Values estimated by a neural network for known or invented materials (not calculations)

Formula & Symmetry & Case & Method & Remark & Result \\
\hline
Y2O2(SeO3) & P21/c & - & ML-r²SCAN & - & ε$_{∞}$ 3.7 \\
ScNiSi on Ge(110) & - & - & ML-r²SCAN with HSE06 band edges & this method failed a lab check & n-type SBH 0.4 eV \\
UCuNaTe$_{3}$ & Cmcm & - & ML-r²SCAN+rVV10 & - & hole effective mass m$_{h}$* 2.4 m0 \\
Ti$_{0.9}$B$_{0.1}$O$_{1.19}$N$_{0.51}$ on 4H-SiC & - & - & ML-r²SCAN with hybrid band edges & a learned potential made the glass; this method failed a lab check & conduction band offset E$_{c}$(Ti$_{0.9}$B$_{0.1}$O$_{1.19}$N$_{0.51}$) − E$_{c}$(4H-SiC) -0.8 eV \\
Sc$_{5}$Si$_{3}$ contact on InGaAs$_{2}$(001) & - & - & ML-r²SCAN & - & interfacial energy γ -0.6 J/m2 \\
Al$_{2}$SbAs & P$\bar{4}$m2 & - & ML-r²SCAN+rVV10 & - & mean linear CTE at 300 K 4 10⁻⁶/K \\
AlGeO$_{3}$ & P$\bar{3}$1m & Cl incorporated on the O sublattice ($\mathrm{Cl_{O}}$), defect formation energy minimized over growth conditions & ML-r²SCAN with HSE06 band edges & further charges may be stable & energy of defect formation with the Fermi level at the gap centre 1.9 eV \\
Be$_{2}$Ti & P6$_{2}$22 & - & ML-r²SCAN & - & mean linear CTE at 300 K 9 10⁻⁶/K \\
As$_{2}$SSe$_{2}$(1 0 0) & C2/m & - & ML-RPBE & - & OH adsorption energy (RPBE) 1.3 eV \\
PdSn$_{3}$ contact on Si(001), with Ba segregation & - & - & ML-r²SCAN with HSE06 band edges & this method failed a lab check & n-type SBH 0.4 eV \\
Ba3SnO5 & P4/mmm & - & ML-r²SCAN & - & high-frequency dielectric constant ε$_{∞}$ (r2SCAN) 4.0 \\
Nb$_{4}$RhS$_{8}$ & P6$_{3}$/mmc & - & ML-r²SCAN+rVV10 & - & bulk elastic modulus 98 GPa \\
Sc$_{5}$Te$_{4}$S & R$\bar{3}$m & - & ML-r²SCAN & - & bulk elastic modulus 72 GPa \\
PbN2Te4 & Pnma & (100) surface & ML-r²SCAN+rVV10 & - & surface energy γ 0.2 J/m2 \\
Cd$_{3}$YP$_{3}$ & P6$_{3}$/mmc & - & ML-r²SCAN & - & hole effective mass m$_{h}$* 0.4 m0 \\
Na$_{3}$AsSe$_{4}$ & I$\bar{4}$3m & - & ML-r²SCAN+rVV10 & - & predicted electronic band gap 1.0 eV \\
hexagonal TiB$_{2}$(0001)/cubic PtIn$_{2}$(110) interface & - & - & ML-r²SCAN+rVV10 & this method failed a lab check & W$_{sep}$ 3.4 J/m2 \\
AlYBa$_{2}$S$_{5}$ & P$\bar{1}$ & - & ML-r²SCAN+rVV10 & - & modulus of rigidity (G) 25 GPa \\
Cu$_{4}$ZrFe$_{5}$(1 1 $\bar{2}$) & P2/m & - & ML-r²SCAN+rVV10 & - & surface energy γ 2.2 J/m2 \\
CdAg$_{2}$GeTe$_{2}$S$_{2}$ & C2 & Sb incorporated on the Ge sublattice ($\mathrm{Sb_{Ge}}$) & ML-r²SCAN+rVV10 with HSE06 band edges & further charges may be stable & (+1/0) level relative to the valence band maximum 0.7 eV \\
Ga$_{8}$CdMg$_{3}$O$_{16}$ & P2 & - & ML-r²SCAN & without LO-TO splitting & highest Γ-point phonon frequency 707 1/cm \\
RhNaCs$_{2}$Cl$_{6}$ & Fm$\bar{3}$m & - & ML-r²SCAN+rVV10 & without LO-TO splitting & highest Γ-point phonon frequency 319 1/cm \\
Al$_{5}$Se$_{2}$(3 1 0) & C2/c & - & ML-r²SCAN & - & surface energy γ 0.4 J/m2 \\
PdAg2 & Pa-3 & (100) surface & ML-r²SCAN & - & electron work function 4.5 eV \\
amorphous Si$_{8}$As$_{57}$S$_{35}$ & - & - & an ML model of a learned potential & - & mass density (ρ) 3.3 g/cc \\
InFeMoO6 & Pm & (110) surface & an ML model of the study of adsorption in HSE06+D4 (starting from r²SCAN+rVV10's structures) & - & adsorption energy E$_{ads}$ of CO calculated using HSE06 with the D4 dispersion correction -0.5 eV \\
Rh$_{2}$Se$_{2}$BrCl & Cm & neutral Cl monovacancy ($\mathrm{V_{Cl}}$), at the Cl-rich extreme & ML-r²SCAN+rVV10 & - & ΔE$_{f}$ 2.7 eV \\
HoPS & Pnma & - & ML-r²SCAN & - & mean linear CTE at 300 K 10 10⁻⁶/K \\
cubic Al(110)/tetragonal CuGaS$_{2}$(101) interface & - & - & ML-r²SCAN+rVV10 & this method failed a lab check & W$_{sep}$ 1.2 J/m2 \\
Y$_{2}$CsF$_{7}$(0 0 1) & Cmmm & - & ML-r²SCAN & - & surface energy γ 0.5 J/m2 \\
amorphous Si$_{0.51}$Ta$_{0.26}$Al$_{0.23}$O$_{1.593}$N$_{0.281}$ & - & - & an ML model of a learned potential & - & mass density (ρ) 3.9 g/cc \\
arsenene monolayer contacted by AuAl$_{2}$(111) & - & - & ML-r²SCAN+rVV10 with HSE06 band edges & this method failed a lab check & n-type SBH 0.6 eV \\